A machine-learned model estimated all of the following values to approximate the stated functional; they are not calculations or measurements. Some random noise has been added.

Here the E_bind (neutral pair from neutral constituents, positive = bound) for the Hf–Zr complex (Hf_i–Zr_Si) in zinc-blende Si0.5Ge0.5 (#216, modeled as an ordered alloy) is given by ML-predicted HSE06 as 1.9 eV.
In ML-predicted HSE06, the binding energy (positive if they attract) (between neutral defects) associated with interstitial Cr next to interstitial vanadium in zinc-blende SiGe (F-43m, an ordered alloy) is 1.30 eV.
Question: For interstitial Ni next to interstitial vanadium in diamond cubic Si (Fd-3m), what is the binding energy (positive if they attract) (between neutral defects) in ML-predicted HSE06? Answer: about 1.0 eV.
The ML-predicted HSE06 data give the neutral-interstitial binding energy for the defect in diamond cubic Si made by adding an interstitial Ag atom to a complex of one vacancy and three Al on adjoining lattice sites as 3.15 eV.
Question: For B at an interstitial site held at the vacancy-centred B4V cluster in diamond-cubic Ge (Fd-3m), what is the trapping energy (energy released when the neutral cluster binds one more neutral interstitial) in ML-predicted HSE06? Answer: 3.5 eV.
Here the binding energy Eb (> 0 is attractive) for neutral defects for the sulfur-arsenic pair (S_Ge–As_Ge) in diamond-cubic Ge is given by ML-predicted HSE06 as about 1.01 eV.
If you need the total binding energy (energy released on assembling the neutral cluster from isolated neutral defects) for a monovacancy with two P and one As substituted in its first shell in diamond-cubic germanium (#227), ML-predicted HSE06 gives 4.3 eV.
In the ML-predicted HSE06 description of a Co–H defect pair (Co(Si)–H(i)) in zinc-blende Si0.5Ge0.5 (alloy with ordered site occupancy), the Eb (neutral pair from neutral constituents, energy released on pairing) is 1.84 eV.
